Surrogate-model predictions

According to surrogate HSE, the Ge_Ga–Cr_i center in GaN has an association energy (isolated defects minus complex) for neutral pair from neutral constituents of 0.2 eV.
According to estimated HSE, the In_Hf–F_i center in HfO2 (Pca2_1) has an association energy (isolated defects minus complex) for (In_Hf–F_i)^0 formed from In_Hf^- + F_i^+ of 0.94 eV.
At the ML-predicted HSE level, the Au_Si–N_i center in 4H-SiC shows an association energy (isolated defects minus complex) for neutral pair from neutral constituents of 1.98 eV.
According to ML-estimated HSE, the Hf_Al–Cr_i center in AlN has an association energy (isolated defects minus complex) for neutral pair from neutral constituents of 1.29 eV.
According to ML-estimated HSE, the Ba_Zr–C_Zr center in monoclinic ZrO2 (P2_1/c) has an association energy (isolated defects minus complex) for (Ba_Zr–C_Zr)^2- formed from Ba_Zr^2- + C_Zr^0 of 1.48 eV.
At the estimated HSE level, the Ge_Si–Cl_i center in Si shows an association energy (isolated defects minus complex) for (Ge_Si–Cl_i)^+ formed from Ge_Si^0 + Cl_i^+ of -0.05 eV.
According to surrogate HSE, B on Ge's site next to interstitial Cl in diamond-cubic Ge (Fd-3m) has an association energy (isolated defects minus complex) for neutral pair from neutral constituents of 1.3 eV.